Surrogate-model predictions (not simulated directly).

Q: What does ML-r2SCAN meta-GGA give for a-HfO₂–Ta₂O₅–Y₂O₃ (75 mol% HfO₂, 16.2 mol% Ta₂O₅, 8.8 mol% Y₂O₃) (remark: a learned potential made the glass)?
A: The εs is 19.3.

Q: What does ML-r2SCAN meta-GGA give for amorphous Hf52Si36Nb8Fe4 oxide (remark: a learned potential made the glass)?
A: The εs is 11.6.